1. CoGaO3 (space group P6_3/mmc, No. 194): ML-r2SCAN+U distance to the next valence band of its spin 0.003 eV
2. MnAg3 (space group Pm-3m): ML-r2SCAN vibrational free energy (100 K) 14.3 meV/atom
3. Sn2SeS (space group P2_1/m, No. 11): ML-GW (G0W0 from r2SCAN) predicted least direct gap with spin-orbit coupling 1.51 eV
4. Y3PaIn4B2O16 (space group C2/c): ML-r2SCAN shifted to the HSE06 gap refractive index at long wavelengths 1.94
5. Ho2Cu2Ni4GeO14 (space group P3, No. 143): ML-r2SCAN Debye temperature 503 K
6. AgAs (space group P6_3/mmc, No. 194): ML-r2SCAN unscreened plasma energy of free electrons 7.41 eV
7. Ga5Ni2Pd2Pt (space group P4/mmm, No. 123): ML-r2SCAN bulk over shear modulus 4.80
8. W2Ag5AlB2 (space group P-4m2): ML-r2SCAN daylight through a 10 nm film 28.0 %
9. W0.05B0.25C0.7 glass (mass density 2.778 g cm⁻³): ML-r2SCAN+rVV10 (remark: a learned potential made the glass; the potential biases the coordination) mean coordination 3.8
10. CaVF6 (space group P-1, No. 2): ML-r2SCAN+U elastic constant (C13) 10 GPa
11. VNi4Zn7 (space group Fm-3m, No. 225): ML-r2SCAN cohesive energy 2.98 eV/atom
12. Zn3OCl4 (space group Pma2): ML-r2SCAN elastic constant (C44) 11.1 GPa